The (001) surface of SrPt2Au4 [I4/mmm] was studied in ML-r²SCAN, where its surface energy per unit area equals 1.04 J m-2.

Within ML-r²SCAN, barite-type barium selenate (100) is found to have a surface energy per unit area of 0.50 J m-2.

Within ML-r²SCAN, Ag5 Al6 O12 (11-20) [P-62m, #189] is found to have a surface energy per unit area of 1.18 J m-2.

Within ML-r²SCAN, the (111) surface of AcMgGa2 [Pnma] is found to have a surface energy per unit area of 0.96 J m-2.

Within ML-r²SCAN, Ag5 Au6 Sn1 (110) [Immm, #71] is found to have a surface energy per unit area of 0.85 J m-2.

Within ML-r²SCAN, Ba1 Rb1 Si1 Te4 Tl1 (100) [C2/c, #15] is found to have a surface energy per unit area of 0.17 J m-2.

Within ML-r²SCAN, Bi1 Cs1 Sb4 Te3 (001) [Amm2, #38] is found to have a surface energy per unit area of 0.13 J m-2.

Within ML-r2SCAN+rVV10, B2 F3 H7 Zn2 (010) [P1, #1] is found to have a surface energy per unit area of 0.18 J m-2.